Machine-learning estimates for real and hypothetical materials (not calculations):

We ran ML-r2SCAN on the crystalline silver/silica interface (remark: a learned potential made the glass) and found that its unrelaxed work of separation is 0.1 J/m^2.